Compound	Space group	Functional	Mean atomic volume [Å³ per atom]
Gd3ReSi6Ir7Au6	I-4m2, No. 119	ML-r2SCAN	16.9